1. Co3La4O12Ru (space group No. 41): ML-r2SCAN+U bulk modulus K 169 GPa
2. ClHNTl (space group No. 31): ML-HSE06+D3 enthalpy of formation -0.4 eV/atom
3. C12H10N2S2Sn (space group P-1): ML-r2SCAN+rVV10 electron effective mass 4 m_0
4. AsBa6O8 (space group No. 225): ML-DFT-HSE06 estimated E_gap 0.3 eV